compound & symmetry & theory & result \\
\hline
HfMo4C5 & Amm2, #38 & ML-r²SCAN & estimated energy gap 0.00 eV \\
PbNb5Se8 & C2/m, #12 & ML-r²SCAN & electron-phonon resistivity at 300 K 291 μΩ·cm \\